Predictions of a model fitted to DFT for real and hypothetical materials:

[ML-r2SCAN] YNb5N4 (space group C2/m), (100) surface plane: surface energy γ = 1.84 J m⁻²
[ML-r2SCAN] PdGe2 (space group Cmce), (100) surface: surface energy γ = 0.77 J m⁻²
[ML-r²SCAN+rVV10] C14H15N5S2 (space group P-1), (111) surface plane: surface energy γ = 0.13 J m⁻²
[ML-r2SCAN] GeFe11Te12 (space group P-4m2), (001) surface plane: surface energy γ = 0.06 J m⁻²